{"formula": "SeO2Cl2", "sg": "Pmc21", "case": "interstitial Cl", "xc": "ML-HSE06", "remark": "further charges may be stable", "E(+/0) - E_VBM [eV]": 2.08}
{"formula": "Y3BiO6", "sg": "R-3m, #166", "case": "v_Bi center, optimal growth conditions for forming the defect", "xc": "ML-r2SCAN with HSE06 band edges", "remark": "further charges may be stable", "defect formation enthalpy with the Fermi energy at midgap [eV]": -1.10}
{"formula": "Mg2Zn2Sn2Te4RuSe6", "sg": "P-1, #2", "case": "temperature: 300", "xc": "ML-r2SCAN+rVV10", "direction-averaged phonon thermal conductivity of the isotopically pure crystal at 300 K from the Boltzmann transport equation with r2SCAN [W/(m·K)]": 3.5}
{"formula": "glassy Ga17Si15As41Se27", "xc": "ML-HSE06", "remark": "a learned potential made the glass", "estimated band gap Eg excluding band-tail states [eV]": 2.04}
{"formula": "CaCMoO5", "sg": "Pbca, #61", "case": "one calcium and one molybdenum atom with their lattice sites swapped, charge: 0", "xc": "ML-r²SCAN", "swap energy ΔE_swap for two nearby atoms [eV]": 3.82}
{"formula": "β-Ga2O3/β-AlIn0.25Ga0.75O3 on β-Al0.25In0.25Ga1.5O3(−201)", "xc": "an ML model of a dielectric-dependent hybrid with spin–orbit coupling", "remark": "this method failed a lab check", "VBM of β-Ga2O3 relative to β-AlIn0.25Ga0.75O3 [eV]": 0.08}
{"formula": "Na2NdBeAl3O8", "sg": "C2/m, #12", "case": "temperature: 300", "xc": "ML-r²SCAN", "direction-averaged phonon thermal conductivity of the isotopically pure crystal at 300 K from the Boltzmann transport equation with r2SCAN [W/(m·K)]": 2.84}
{"formula": "In0.5Al0.1875Ga0.3125As/AlxGa1−xAs (x = 0.4375) heterojunction, (001) orientation, at the in-plane lattice constant of InP", "xc": "ML-HSE06 with spin–orbit coupling", "remark": "this method failed a lab check", "VBM of In0.5Al0.1875Ga0.3125As relative to Al0.4375Ga0.5625As [eV]": -0.04}